{"compound": "SrSc12O19 (strontium scandium oxide)", "space_group": "P63/mmc, no. 194", "system": "point defect V(O)^0, O-rich", "method": "ML-DFT-r2SCAN", "E_form [eV]": 6.49}
{"compound": "Ca-Mg-Zn compound CaMg2Zn", "space_group": "Cmcm, no. 63", "system": "point defect V(Zn)^0, Zn-rich", "method": "ML-DFT-r2SCAN", "E_form [eV]": 0.95}
{"compound": "Y-Be compound YBe", "space_group": "Cmcm, no. 63", "system": "point defect V(Y)^0, Y-rich", "method": "ML-DFT-r2SCAN", "E_form [eV]": 2.61}
{"compound": "Al2In6GeTe8", "space_group": "P-1", "system": "neutral Te vacancy, Te-rich", "method": "ML-r2SCAN+rVV10", "E_form [eV]": 1.99}
{"compound": "Sr5As2S2", "space_group": "C2/m, no. 12", "system": "point defect V(S)^0, S-rich", "method": "ML-r2SCAN+rVV10", "E_form [eV]": 5.15}
{"compound": "Ag2CuSbS4", "space_group": "I-42m, no. 121", "system": "point defect V(Ag)^0, Ag-rich", "method": "ML-r2SCAN+rVV10", "E_form [eV]": 0.50}
{"compound": "Y2IrCu", "space_group": "Fm-3m", "system": "neutral Ir vacancy, Ir-rich", "method": "ML-DFT-r2SCAN", "E_form [eV]": 2.06}
{"compound": "La2Ac2IrSi2 (lanthanum actinium iridium silicide)", "space_group": "C2/m, no. 12", "system": "point defect V(Ac)^0, Ac-rich", "method": "ML-DFT-r2SCAN", "E_form [eV]": 2.60}
{"compound": "Ag2CdSnSe4 (silver cadmium tin selenide)", "space_group": "I-42m, no. 121", "system": "point defect V(Ag)^0, Ag-rich", "method": "ML-r2SCAN+rVV10", "E_form [eV]": 0.46}
{"compound": "ScAs3Se6", "space_group": "P2/m, no. 10", "system": "point defect V(Sc)^0, Sc-rich", "method": "ML-r2SCAN+rVV10", "E_form [eV]": 6.11}
{"compound": "Ag6TiO4(CrO4)", "space_group": "I41/amd, no. 141", "system": "point defect V(Ag)^0, Ag-rich", "method": "ML-DFT-r2SCAN", "E_form [eV]": 0.63}
{"compound": "AcCuTeO6", "space_group": "P312, no. 149", "system": "point defect V(O)^0, O-rich", "method": "ML-DFT-r2SCAN", "E_form [eV]": 2.34}
{"compound": "Ti4SiBi2", "space_group": "I4/mcm, no. 140", "system": "point defect V(Bi)^0, Bi-rich", "method": "ML-DFT-r2SCAN", "E_form [eV]": 2.82}
{"compound": "BaCo2As2 (barium cobalt arsenide)", "space_group": "I4/mmm, no. 139", "system": "point defect V(Ba)^0, Ba-rich", "method": "ML-DFT-r2SCAN", "E_form [eV]": 3.10}
{"compound": "Cs2LiCu5Se6 (cesium lithium copper selenide)", "space_group": "P42/nnm, no. 134", "system": "point defect V(Li)^0, Li-rich", "method": "ML-r2SCAN+rVV10", "E_form [eV]": 2.55}
{"compound": "Ca-In compound Ca5In2", "space_group": "Ibam, no. 72", "system": "point defect V(In)^0, In-rich", "method": "ML-DFT-r2SCAN", "E_form [eV]": 2.36}
{"compound": "Dy3NTe3", "space_group": "P21/c, no. 14", "system": "point defect V(N)^0, N-rich", "method": "ML-DFT-r2SCAN", "E_form [eV]": 4.07}
{"compound": "AgOs7", "space_group": "P63/mmc", "system": "neutral Os vacancy, Os-rich", "method": "ML-DFT-r2SCAN", "E_form [eV]": 2.10}
{"compound": "CaU2Os3Si9 (calcium uranium osmium silicide)", "space_group": "Fmm2, no. 42", "system": "point defect V(U)^0, U-rich", "method": "ML-DFT-r2SCAN", "E_form [eV]": 3.65}
{"compound": "BaCu23O15 (barium copper oxide)", "space_group": "Pm-3m, no. 221", "system": "point defect V(Cu)^0, Cu-rich", "method": "ML-DFT-r2SCAN", "E_form [eV]": 0.19}
{"compound": "Sr2Y4PaBiO9", "space_group": "P21/c", "system": "neutral O vacancy, O-rich", "method": "ML-DFT-r2SCAN", "E_form [eV]": 6.69}
{"compound": "Sc21Mn3Ag4Te8 (scandium manganese silver telluride)", "space_group": "P-62m, no. 189", "system": "point defect V(Ag)^0, Ag-rich", "method": "ML-DFT-r2SCAN", "E_form [eV]": 1.14}
{"compound": "Ba2AlGe3 (barium aluminum germanide)", "space_group": "Fmmm, no. 69", "system": "point defect V(Ba)^0, Ba-rich", "method": "ML-DFT-r2SCAN", "E_form [eV]": 2.68}
{"compound": "SrSmInSeS3", "space_group": "Pnma, no. 62", "system": "point defect V(S)^0, S-rich", "method": "ML-DFT-r2SCAN", "E_form [eV]": 2.55}